# Machine-learning estimates for possibly hypothetical materials

MnP9Sr11 in Iba2 by ML-r²SCAN+rVV10 => effective hole mass 1.58 m_e
Na6(AsO4)2·H2O in C2/c by ML-r²SCAN => effective hole mass 22.7 m_e